Approximate values from a learned model

ML-r2SCAN+rVV10 run on Re (10-10)/WSi2N4 monolayer finished: ideal work of separation (unrelaxed) = 0.52 J/m2
ML-r2SCAN+rVV10 run on NiAl (110)/arsenene monolayer finished: ideal work of separation (unrelaxed) = 1.11 J/m2
ML-r2SCAN+rVV10 run on TaC (100)/GaTe monolayer finished: ideal work of separation (unrelaxed) = 0.56 J/m2
ML-r2SCAN+rVV10 run on monolayer HfSe2 on HfN(100) finished: ideal work of separation (unrelaxed) = 1.63 J/m2
ML-r2SCAN+rVV10 run on Pd (110)/ZrS2 monolayer finished: ideal work of separation (unrelaxed) = 1.80 J/m2
ML-r2SCAN+rVV10 run on PtTe/MoSe2 monolayer finished: ideal work of separation (unrelaxed) = 0.33 J/m2
ML-r2SCAN+rVV10 run on Ag (100)/ZrS3 monolayer finished: ideal work of separation (unrelaxed) = 0.77 J/m2
ML-r2SCAN+rVV10 run on monolayer WSi2N4 on NbC(100) finished: ideal work of separation (unrelaxed) = 0.43 J/m2